Predictions of a model fitted to DFT for real and hypothetical materials (not first-principles results).

We ran ML-DFT (r2SCAN) on α-Fe6Ga5 and found that its enthalpy of formation is -0.10 eV/atom. When CuAu3(110) (Pm-3m)/PbTiO3(100) (Pm-3m) is calculated with ML-r2SCAN+rVV10 with HSE06 band edges (remark: this method failed a lab check), the n-type SBH is 0.40 eV. We ran ML-DFT (r2SCAN) on Cr2GeS4 [Fd-3m] and found that its K0 is 77 GPa. We ran ML-r2SCAN+rVV10 on C16H11ClOS [P-1, no. 2] and found that its effective mass of a hole (m*h) is 7.6 m₀.